# Output of a DFT surrogate for possibly hypothetical materials (not calculations)

interface between Nb(110) and C40-structured TaSi2(0001); ML-r2SCAN+rVV10 (remark: this method failed a lab check); equilibrium contact angle 20 degrees